A fitted model's guesses for known or invented materials (not simulated directly)

Compound & Space group & Case & Theory & Result \\
\hline
KCuZnTe2 & No. 119 & - & ML-DFT-r2SCAN & Tr(κL)/3 of the isotopically pure material at 300 K (BTE, r2SCAN functional) 0.98 W/(m·K) \\
Ba4As2Se & No. 122 & at a temperature of 300 K & ML-r2SCAN+rVV10 & lattice contribution to thermal conductivity in the isotopically pure limit 1.13 W/(m·K) \\
Cs2KZrOF5 & No. 107 & - & ML-r2SCAN+rVV10 & Tr(κL)/3 of the isotopically pure material at 300 K (BTE, r2SCAN functional) 1.01 W/(m·K) \\
Mg3Zr4Bi6O20 & No. 4 & temperature: 300 & ML-DFT-r2SCAN & Tr(κL)/3 of the isotopically pure material at 300 K (BTE, r2SCAN functional) 1.12 W/(m·K) \\
LiMn(WO4)(OH) & No. 14 & at a temperature of 300 K & ML-r2SCAN+U & lattice contribution to thermal conductivity in the isotopically pure limit 4.1 W/(m·K) \\
Y3SbO7 & Cmcm & at 300 K & ML-DFT-r2SCAN & lattice contribution to thermal conductivity in the isotopically pure limit 2.33 W/(m·K) \\
Li2CaH6Pd & No. 187 & at a temperature of 300 K & ML-DFT-r2SCAN & lattice contribution to thermal conductivity in the isotopically pure limit 4.4 W/(m·K) \\
Mg2CdI6 & P-31m & temperature: 300 & ML-r2SCAN+rVV10 & Tr(κL)/3 of the isotopically pure material at 300 K (BTE, r2SCAN functional) 1.06 W/(m·K) \\